Ge(SeO$_{3}$)$_{2}$ in Pa-3, P-for-O substitution, under the most favorable growth conditions for the defect; ML-r2SCAN with HSE06 band edges (remark: further charges may be stable); formation energy with Fermi level in mid gap 6.39 eV
CdH$_{10}$C$_{8}$O$_{12}$ in P-1, missing O atom, under the most favorable growth conditions for the defect; ML-r2SCAN with HSE06 band edges (remark: further charges may be stable); formation energy with Fermi level in mid gap 1.50 eV